Estimates, from a fitted model

# ML-estimated total thermal conductivity [W m⁻¹ K⁻¹]; ML-estimated atomic volume [Å³/atom]; ML-estimated Debye θ [K]
ZnO0.03Te0.97 (space group F-43m, #216) is 6.6 27.6 223
NaYbSnS4 is 1.58 24.1 225
AgGa5S8 (space group Fd-3m, #227) is 2.41 20.6 289
BaDy2S4 is 1.54 25.5 272
Co15Mo2Se28Tl3 is 1.35 19.17 239
Re0.98W0.02O3 is 91 13.22 371
Co0.1Sn1.9CuS4 is 1.28 21.0 263
BaZnGa2O5 is 2.94 13.68 377
Tl0.94K0.06DyO2 is 1.57 17.14 245
In0.99Al0.01As0.99Sb0.01 is 11.4 27.9 243
Cs3InCl6 is 0.50 35.0 132
NaH0.8F0.2 is 4.41 14.08 468
K2SnF6 is 2.62 15.23 257
Na4P3 is 1.63 22.4 338
YCrTeO is 3.46 19.04 267
Li0.87Ag0.13BiSe2 is 0.66 24.4 196
ordered Zn0.125Mg0.875Te is 3.38 32.2 198
Gd2Mo2O9 (space group P2_1/c, #14) is 2.32 13.67 350
Ba0.67Sr0.33SnO3 is 3.73 13.69 516
Nb0.6Fe0.4S2 (space group P-3m1, #164) is 6.7 18.66 290
Cs0.0375Cu0.7125Ag0.2InTe2 is 1.49 30.6 181
Nb2.8V1.2SiTe4 is 1.30 23.1 228
KCdAs is 2.52 27.7 217
Li2.8P0.83Se0.17 is 2.79 14.82 579
Zr3Ni3As4 is 4.45 15.79 383
Ca0.63Sr0.37F2 is 4.02 14.53 439
RbAlS2 is 1.66 27.2 218
Ir3Sb is 15.8 15.56 269
Ba3Hf2S7 is 0.96 26.3 269
Rb3VSe4 is 0.73 34.4 141
Cu0.09Zn0.91SeO3 (space group Pnma) is 2.05 13.18 345
SrH2O2 is 8.1 11.96 337